## CdCoNbO5 (space group C2/c, No. 15)
ML-r2SCAN+U results
effective mass of electrons: 10 m_0

## C14H9GdN2O10 (space group P-1, No. 2)
ML-r2SCAN+rVV10 results
effective mass of electrons: 6 m_0